# Learned estimates of DFT results for materials that may not exist (not simulated directly)

We ran ML-r2SCAN on the (001) facet of Pd6B (space group C2/c) and found that its specific surface energy is 1.55 J m-2.
When Ga0.5In0.5Sb/Al0.4375In0.5625As, (001) orientation, at the in-plane lattice constant of GaSb is calculated with ML-HSE06+SOC (remark: this method failed a lab check), the valence band offset of In0.5Ga0.5Sb with respect to In0.5625Al0.4375As is 0.84 eV.
When a neutral N vacancy (V_N) in NaB4CN3 (space group P6_3/mmc) (nitrogen-rich environment) is calculated with ML-r2SCAN, the defect formation enthalpy ΔH_f is 7.25 eV.
We ran ML-r2SCAN+rVV10 with HSE06 band edges on R-3 BiI3(0001) on P-4m2 AlInAs2(100) [zincblende (110)] and found that its valence band offset of BiI3 with respect to AlInAs2 is -1.61 eV.
We ran ML-r2SCAN+rVV10 on the (10-10) surface of CuS (space group P3m1) and found that its specific surface energy is 0.61 J m-2.
We ran ML-r2SCAN on the (101) facet of MnBiCa2O6 (space group P2_1/c) and found that its electron work function is 4.07 eV.
When GeTeSe glass (atomic ratio Ge:Te:Se = 27:42:31) is calculated with ML-r2SCAN+rVV10 (remark: a learned potential made the glass), the mass density ρ_m is 4.89 g/cm³.
We ran ML-r2SCAN+rVV10 on In12Na15K5S32 (space group P2_1/c) and found that its heat of formation is -1.09 eV per atom.
When the (001) facet of HgPbK2O4 (space group P2/m) is calculated with ML-r2SCAN, the specific surface energy is 0.54 J m-2.
We ran ML-HSE06 on a learned potential's paths on Zn migration by the vacancy mechanism in Zn3(FeO3)(NO4) (space group Cm) (charge: 2, path: the easiest) and found that its E_m is 0.74 eV.
When amorphous Ba53Ti47 oxide is calculated with ML-r2SCAN (remark: a learned potential made the glass), the static dielectric constant is 15.3.
We ran ML-r2SCAN+rVV10 on amorphous Sr58Cr26Ti16 oxide (remark: a learned potential made the glass) and found that its energy of formation from the elements is -3.01 eV per atom.